At the ML-r2SCAN on a learned potential's paths level, migration of the Ni vacancy in nickel tin oxide (Ni2SnO4) (space group No. 91) (ion charge: 2, path: the easiest) shows a migration energy barrier of 0.80 eV. According to ML-DFT-HSE06, Sm2PdO4 (space group P21/c) (remark: 4f levels left out) has an estimated electronic band gap of 2.74 eV. At the ML-r2SCAN+rVV10 level, monolayer phosphorene on TaS2 shows an unrelaxed interfacial cleavage energy of 0.33 J/m^2. According to an ML model of a dielectric-dependent hybrid + SOC, the interface of β-Ga2O3 with β-AlGa0.75In0.25O3, pseudomorphic on β-Al1.5Ga0.5O3(−201) (remark: this method failed a lab check) has a hole barrier from β-Ga2O3 into β-AlIn0.25Ga0.75O3 of -0.01 eV. According to an ML model of a dielectric-dependent hybrid + SOC, the interface of BaTiO3 with CaZrO3, pseudomorphic on NaNbO3(001) (remark: this method failed a lab check) has a hole barrier from BaTiO3 into CaZrO3 of 0.74 eV. According to ML-r2SCAN+rVV10, the La(0001) (P6_3/mmc)/TaP(001) (I4_1md) interface (remark: this method failed a lab check) has a work of separation per unit area of 3.50 J/m^2. According to ML-DFT-r2SCAN, InF3 (space group P-3c1) has an optical permittivity ε_opt of 2.26. According to ML-r2SCAN+U and HSE06, AsCrHoO6 (space group No. 163) has an optical permittivity ε_opt of 4.45. At the ML-DFT-r2SCAN level, the (110) face of Cu2GeSSe2 (space group No. 9) shows an E_surf of 0.36 J/m^2. At the ML-DFT-r2SCAN level, the (001) face of La4Ga3Al intermetallic (space group No. 25) shows an E_surf of 0.57 J/m^2. According to ML-DFT-r2SCAN, the (010) face of CrPS (space group No. 14) (from the bulk band edges) has an IP of 5.45 eV. According to ML-r2SCAN+rVV10, Fr2AgAs (space group Cmcm) has an effective mass of electrons of 0.28 m₀.